an ML model of a dielectric-dependent hybrid + SOC gives the NaTaO3/KNbxSb1−xO3 (x = 0.25) heterojunction on a (001) SrZr0.5Hf0.5O3 substrate (remark: this method failed a lab check) a hole barrier from the first layer into the second of 0.2 eV.